Machine-learned estimates follow: all values approximate what the named method would give, and none is a calculation or measurement. Some random noise has been added.

The segregation energy (best interface site versus semiconductor bulk, negative values favour pile-up) that ML-estimated r2SCAN assigns to the Nb_i defect where Y (hcp) meets SiGe (001) (remark: an idealized interface) is -1.65 eV.
With the ML-estimated r2SCAN functional, the segregation energy (negative when the best interface site is more stable than a site inside the semiconductor) for sulfur on a host lattice site at the interface that SiGe (001) forms with LaRh2 (remark: an idealized interface) works out to -3.1 eV.
Using ML-estimated r2SCAN, we find that the segregation energy per atom (most stable interface position minus a position inside the semiconductor) for a single vanadium interstitial at the interface of Ni2Ge (Co2Si type) on Si (110) (remark: an idealized interface) is -2.5 eV.
For one tantalum atom in an interstitial position at the interface that Si (001) forms with HfGe (remark: an idealized interface), ML-estimated r2SCAN gives the segregation energy as about -3.61 eV.
Entry for an extra manganese atom between lattice sites placed at the LaSe (relaxed from COD 1539378)-on-SiGe (001) interface (remark: an idealized interface): ML-estimated r2SCAN minimum segregation energy (interface minus semiconductor interior, at the most favourable site) = about -1.0 eV.
In the case of antimony on the Si sublattice at an interface site in the Pt/Si (111) stack (remark: an idealized interface), the interfacial segregation energy from ML-estimated r2SCAN is about -0.5 eV.
ML-estimated r2SCAN puts the segregation energy per atom (most stable interface position minus a position inside the semiconductor) for interstitial tantalum at the buried interface of amorphous Y2Zr2O7-covered Si3Ge (001) (remark: an idealized interface; a learned potential made the glass) at about 0.14 eV.
Q: What is the ML-estimated r2SCAN dopant segregation energy for phosphorus on a host lattice site at the buried interface of ZrSi2 (C49)-covered Ge (001) (remark: an idealized interface)? A: about -2.23 eV.
As for indium on a host lattice site in the interfacial region of amorphous Y0.9Hf0.1O1.55/SiGe3 (001) (remark: an idealized interface; a learned potential made the glass), the minimum segregation energy (interface minus semiconductor interior, at the most favourable site) with ML-estimated r2SCAN comes out at 0.1 eV.
Our ML-estimated r2SCAN estimate of the best-site segregation energy (interface minus semiconductor interior) for interstitial titanium sitting between the amorphous Y0.8Al0.2O1.5 film and the Si (001) surface (remark: an idealized interface; a learned potential made the glass) is about -1.3 eV.
According to ML-estimated r2SCAN, the interface segregation energy (referenced to the dopant inside the semiconductor, negative if the best interface site attracts it) for the amorphous Ti0.8B0.2O1.63N0.18/SiGe (001) heterointerface hosting an extra zinc atom between lattice sites (remark: an idealized interface; a learned potential made the glass) equals -1.9 eV.
For a system consisting of the amorphous Hf2La2O7/Si (001) interface with a single zinc atom replacing Si (remark: an idealized interface; a learned potential made the glass), the ML-estimated r2SCAN segregation energy per dopant atom is -0.3 eV.
